Na3Li2Y5Ge10O30 in P-31m, #162 / ML-r²SCAN / predicted band gap Eg 4.10 eV
Mn17Co10SnSi8 in I-4m2 / ML-r²SCAN / predicted band gap Eg 0.00 eV
Th14MoNbO32 in P1, #1 / ML-r²SCAN / predicted band gap Eg 1.54 eV
CsLiBiTe3 in Cmcm / ML-r2SCAN+rVV10 / predicted band gap Eg 0.00 eV
Hf5RhSb2 in I4/mcm, #140 / ML-r²SCAN / predicted band gap Eg 0.00 eV
Na2Zn13S14 in P-4m2, #115 / ML-r²SCAN / predicted band gap Eg 2.39 eV
Hf3S4 in P63/m / ML-r2SCAN+rVV10 / predicted band gap Eg 0.00 eV
Sr2LaYB2O8 in P-1, #2 / ML-r²SCAN / predicted band gap Eg 4.99 eV